Neither calculated nor measured, every value below is a machine-learned model's estimate of what the named method would find. Some random noise has been added.

For a Bi_F-F_i pair in cubic Ca1 F2 (Fm-3m, cubic), we find the ML-estimated HSE06 hybrid DFT complex binding energy (neutral defects, energy cost of separating the pair) to be about 3.5 eV.
If you need the association energy (neutral pair from neutral constituents, energy released on pairing) for N on As's site next to interstitial Pd in zinc-blende AlAs (F-43m), ML-estimated HSE06 hybrid DFT gives 0.6 eV.
Checked the ML-estimated HSE06 hybrid DFT binding energy E_b (energy released on pairing) for neutral pair from neutral constituents for a complex of a P-for-O substitution and a Mo-for-Al substitution in θ-Al2O3 and got 1.7 eV.
The pair binding energy (positive = bound) for neutral pair from neutral constituents that ML-estimated HSE06 hybrid DFT assigns to interstitial Ag complexed with In replacing Zr in ZrHfO4 (Pc, no. 7, an ordered alloy) is 5.0 eV.
Next is the lithium–palladium complex (Liᵢ–Pdᵢ) in 4H-silicon carbide, where ML-estimated HSE06 hybrid DFT puts the E_bind for neutral pair from neutral constituents (isolated defects minus complex) at 2.1 eV.
Method: ML-estimated HSE06 hybrid DFT; property: binding energy (positive if they attract) (between neutral defects); structure: interstitial B next to interstitial Ni in MgO (Fm-3m); value: 3.6 eV.
With exchange and correlation described by ML-estimated HSE06 hybrid DFT, the E_bind (neutral pair from neutral constituents, energy released on pairing) for the Zn–O complex (Zn_i–O_C) in 3C-SiC (No. 216) is 1.0 eV.
What does ML-estimated HSE06 hybrid DFT give for the pairing energy (neutral defects, > 0 is attractive) of Li on Zn's site next to interstitial Pd in wurtzite ZnO (P63mc)? 2.99 eV.
